Estimates for ideal, clean interfaces

We ran ML-estimated r2SCAN+rVV10 on orthorhombic YCrO3(001)/cubic InAs(110) and found that its W_sep is 0.82 J m-2.
We ran ML-estimated r2SCAN+rVV10 on orthorhombic CsCuO(110)/rhombohedral CaPdF6(01-12) and found that its W_sep is 1.15 J m-2.
We ran ML-estimated r2SCAN+rVV10 on P6/mmm ThIr5(10-10) on Fd-3m LuRh2(111) and found that its W_sep is 4.38 J m-2.
When cubic Ir(110)/rhombohedral CdCN2(11-20) is calculated with ML-estimated r2SCAN+rVV10 (remark: this method failed a lab check: work of separation), the W_sep is 1.77 J m-2.
When orthorhombic Nb5B6(010)/cubic Na2O(111) is calculated with ML-estimated r2SCAN+rVV10 (remark: this method failed a lab check: work of separation), the W_sep is 1.53 J m-2.
We ran ML-estimated r2SCAN+rVV10 on cubic HoTe(100)/hexagonal Co(0001) and found that its W_sep is 2.14 J m-2.
When tetragonal Ta2Ni(110)/cubic SrS(100) is calculated with ML-estimated r2SCAN+rVV10 (remark: this method failed a lab check: work of separation), the W_sep is 1.83 J m-2.
When I-42d CdSnAs2(100) on Pa-3 RuSe2(100) is calculated with ML-estimated r2SCAN+rVV10, the W_sep is 1.14 J m-2.
We ran ML-estimated r2SCAN+rVV10 on hexagonal HfB2(0001)/hexagonal BeO(0001)A (remark: this method failed a lab check: work of separation) and found that its W_sep is 3.44 J m-2.
We ran ML-estimated r2SCAN+rVV10 on hexagonal MoN(10-10)/cubic YAg(100) and found that its W_sep is 3.49 J m-2.
When cubic LaAlO3(110)/monoclinic HfSe3(001) is calculated with ML-estimated r2SCAN+rVV10, the W_sep is 0.45 J m-2.
When orthorhombic Bi2Al4O9(010)/tetragonal BiOBr(001) is calculated with ML-estimated r2SCAN+rVV10, the W_sep is 0.18 J m-2.